* SrAg2HfF8 [Pmmm]: ML-DFT-r2SCAN valence-band hole effective mass 13.1 m₀